Compound  Space group  Functional  Predicted E_g [eV]
W₃Cu₂N  P4₁32, cubic  ML-r²SCAN  0.00
BeCo₇Br₇F₉  Pcca, orthorhombic  ML-r²SCAN+rVV10  1.23